ML estimates for known or invented materials:

- orthorhombic AlPdRh$_2$Si$_2$ [Pnma, #62]: ML-r²SCAN E$_{coh}$ 5.45 eV atom⁻¹
- cubic RhRbO$_3$ [Pm$\bar{3}$m, #221]: ML-r2SCAN+rVV10 E$_{coh}$ 4.09 eV atom⁻¹
- rhombohedral Al$_2$CaSe$_2$O$_2$ [R$\bar{3}$m, #166]: ML-r2SCAN+rVV10 E$_{coh}$ 5.25 eV atom⁻¹
- trigonal Mn$_2$MgTm$_6$Se$_9$ [P$\bar{3}$m1, #164]: ML-r²SCAN E$_{coh}$ 4.93 eV atom⁻¹
- monoclinic Mg$_3$Rb$_2$S$_4$ [P2/c, #13]: ML-r2SCAN+rVV10 E$_{coh}$ 3.73 eV atom⁻¹
- rhombohedral SnBi$_8$Cd$_2$Se$_3$S$_{13}$ [R3m, #160]: ML-r2SCAN+rVV10 E$_{coh}$ 3.22 eV atom⁻¹
- Ba3Ge2Ga4 [F222]: ML-r²SCAN E$_{coh}$ 3.41 eV atom⁻¹
- tetragonal TiAmNa$_2$O$_6$ [P4/mmm, #123]: ML-r²SCAN E$_{coh}$ 5.07 eV atom⁻¹
- hexagonal Pb$_3$Zr$_5$S [P6$_3$/mcm, #193]: ML-r²SCAN E$_{coh}$ 5.15 eV atom⁻¹
- orthorhombic Fe$_3$Ta$_4$Sb$_2$ [Pmmn, #59]: ML-r²SCAN E$_{coh}$ 5.80 eV atom⁻¹
- cubic Zn$_3$GeS$_4$ [Pm$\bar{3}$m, #221]: ML-r2SCAN+rVV10 E$_{coh}$ 3.21 eV atom⁻¹
- rhombohedral OsGd$_3$ [R$\bar{3}$, #148]: ML-r²SCAN E$_{coh}$ 5.20 eV atom⁻¹
- Ti3Cr2Si3 [C2/m]: ML-r²SCAN E$_{coh}$ 4.91 eV atom⁻¹
- LiBe2PH2 [P21/m]: ML-r²SCAN E$_{coh}$ 3.25 eV atom⁻¹
- tetragonal Ir$_2$Ti$_2$Ga [P4/mbm, #127]: ML-r²SCAN E$_{coh}$ 6.03 eV atom⁻¹
- Na24S8BrF7 [R3]: ML-r²SCAN E$_{coh}$ 3.22 eV atom⁻¹